Properties predicted by machine learning (not first-principles results):

[ML-DFT-r2SCAN] Ti2Ta2O5 in Pm, No. 6: bulk elastic modulus = 205 GPa
[ML-DFT-r2SCAN] AlGaMgS4 in Pnma, No. 62: bulk elastic modulus = 67 GPa
[ML-DFT-r2SCAN] PuGeO3 in Pm-3m, No. 221: bulk elastic modulus = 157 GPa
[ML-DFT-r2SCAN] RhSrS4Ge2 in P3m1, No. 156: bulk elastic modulus = 58 GPa